Properties predicted by machine learning for possibly hypothetical materials (not simulated directly).

[ML-DFT (r2SCAN)] Hg₆AgGa₅Zn₉ [R3m, No. 160]: intraband plasma frequency = 6.40 eV
[ML-r2SCAN+rVV10, quasi-harmonic to first order] CaSr₃Ba₈Sb₈ [P1̄, No. 2]: α_V/3 at room temperature (r2SCAN) = 14.2 ppm/K
[ML-DFT (r2SCAN)] Pb₄₂Zn₂₁Al₂TbO₁₄ [P4mm, No. 99] (remark: 4f levels left out): estimated E_gap = 0.00 eV
[ML-DFT (r2SCAN)] amorphous Y₀.₇₆Mg₀.₁Te₀.₀₇Si₀.₀₇O₁.₅₂ (remark: a learned potential made the glass): static relative permittivity ε_r = 17.2
[ML-r2SCAN+rVV10] (110) indium iodate surface [Cc, No. 9], from the bulk band edges: ionization potential (IP) = 7.64 eV
[ML-r2SCAN+U] Tl3Fe(PO4)2 [C2/m]: estimated E_gap = 2.26 eV
[ML-r2SCAN+rVV10] (NH₃)₂·H₂O [P2₁/c, No. 14]: shear modulus = 8.4 GPa
[ML-RPBE] (101̄1) Y₇As₃Se₆ surface [P3̄1m, No. 162]: O adsorption energy (RPBE) = 0.09 eV
[ML-r2SCAN with HSE06 band edges] AlGaN₂(0001̄) contacted by NbSi₂ (remark: this method failed a lab check): n-type Schottky barrier = 0.92 eV
[ML-r2SCAN+rVV10] Ti(0001) on SiO2(111) (α-cristobalite structure) (remark: this method failed a lab check): interfacial work of separation = 2.22 J/m²
[ML-r2SCAN+rVV10] amorphous Nb68La24Ge4Bi4 oxide (remark: a learned potential made the glass): mass density (ρ) = 5.12 g/cm^3
[an ML model of the study of adsorption in HSE06 (starting from r2SCAN's structures)] (110) magnesium orthotitanate surface [P4₃22, No. 95]: ΔE_ads(NH₃) at the HSE06 level = -1.05 eV
[ML-r2SCAN+U] U₃Ag₉Si₄O₂₀F₂ [C2/c, No. 15]: shear modulus = 18.8 GPa
[ML-DFT (r2SCAN)] (210) K₄TcAu surface [P2₁/m, No. 11]: workfunction = 2.10 eV
[ML-r2SCAN+U] V₂BaO₄ [I4₁/a, No. 88]: m_e* = 10.6 m₀
[ML-DFT (r2SCAN)] (112̄2) Ga₃Ba₅ surface [P6₃/mcm, No. 193]: specific surface energy = 0.40 J/m²
[ML-hybrid DFT (HSE06)] barium zirconium sulfide [Pnma, No. 62], La_Ba defect (remark: further charges may be stable): ε(0/+) − E_v = 1.84 eV
[ML-r2SCAN with hybrid band edges] Hf₀.₆Al₀.₄O₁.₈/Ge (remark: a learned potential made the glass; this method failed a lab check): CBO (Hf₀.₆Al₀.₄O₁.₈ − Ge) = 2.87 eV
[ML-r2SCAN+rVV10] SrMoO₄(001)/tetragonal HfO₂(001) interface (remark: this method failed a lab check): interfacial work of separation = 1.65 J/m²
[ML-DFT (r2SCAN)] Cd24Zn7MnO32 [Cm]: incompressibility = 111 GPa
[ML-DFT (r2SCAN)] SrAs₂HfS₄ [I222, No. 23]: hole effective mass m_p* = 0.59 m₀
[ML-r2SCAN+rVV10] LaPb₃(100)/SnO₂(100) interface (remark: this method failed a lab check): interfacial work of separation = 2.14 J/m²
[ML-r2SCAN+rVV10] CuPd(110) on WSi2(110) (molybdenum disilicide structure) (remark: this method failed a lab check): interfacial work of separation = 3.90 J/m²
[ML-DFT (r2SCAN)] Bi₃In₂ZrTe₃ [P3̄m1, No. 164]: formation energy from the elements = -0.40 eV per atom